compound, theory, remark, n-type Schottky barrier height [eV]
film of Hf2Pd on SiGe(001), ML-r2SCAN with HSE06 band edges, this method failed a lab check, 0.48
film of Co2Si on Si(001), ML-r2SCAN with HSE06 band edges, this method failed a lab check, 0.59
RhIn on ZnSe(110), ML-r2SCAN with HSE06 band edges, this method failed a lab check, 1.08
film of Zr5Si3 on AlGaN2(10-10), ML-r2SCAN with HSE06 band edges, this method failed a lab check, 1.56
film of Ta2C on β-Ga2O3(-201), ML-r2SCAN with HSE06 band edges, this method failed a lab check, -0.21
"film of YSb on Si(111), with P segregated at the interface", ML-r2SCAN with HSE06 band edges, this method failed a lab check, 0.34
film of ReSi on AlN(000-1), ML-r2SCAN with HSE06 band edges, this method failed a lab check, 1.81
film of EuSi2 on Ga2AsSb(110), ML-r2SCAN with HSE06 band edges, this method failed a lab check, 0.13